Machine-learning estimates, not calculations

formula  space group  system  method  remark  transition level for -1/-2 relative to the VBM [eV]
monoclinic HfO2  P21/c  Ag_Hf substitutional defect immediately neighbouring substitutional Y on the Hf site  ML-predicted HSE06  shallow levels aren't counted  1.25